Neural-network predictions for materials that may not exist (not calculations).

According to ML-r2SCAN+U+rVV10, MnBr4 (P21/c, #14) (300 K) has a phonon frequency at which cumulative κ_lat reaches 90% of the total of 71.0 cm^-1.